Machine-learning estimates for real and hypothetical materials.

compound & method & areal energy density of the interface [J/m^2] \\
\hline
Au$_3$Cu on a Si(110) substrate, with interfacial Ge & ML-r2SCAN & 0.6 \\
NbO on ZnSe(001) & ML-r2SCAN & -0.8 \\
Zr$_3$In on a GaN(0001) substrate & ML-r2SCAN & -1.9 \\
RhPb$_2$ on a CdTe(110) substrate & ML-r2SCAN & 0.4 \\
Nb2Se3 on AlGaAs2(001) & ML-r2SCAN & 0.8 \\
RuB$_2$ on an AlSb(001) substrate & ML-r2SCAN & 1.1 \\
ScGe on a Si(110) substrate & ML-r2SCAN & 0.4 \\
Be$_2$Fe on a Si(111) substrate & ML-r2SCAN & 1.6 \\
HfGa3 on 3C-SiC(110) & ML-r2SCAN & 2.2 \\
WIr$_3$ on a 6H-SiC(0001) substrate & ML-r2SCAN & 1.0 \\
Er on ZnO(0001) & ML-r2SCAN & -7.1 \\
TiRh3 on ZnSe(110) & ML-r2SCAN & 0.7 \\
Nb$_3$In on a SiGe(110) substrate & ML-r2SCAN & 0.3 \\
TaS2 on Si(001) & ML-r2SCAN & 0.6 \\
WC on a BeTe(001) substrate & ML-r2SCAN & 2.8 \\
Ti$_3$Rh$_5$ on an O-terminated diamond(111) substrate & ML-r2SCAN & -4.5 \\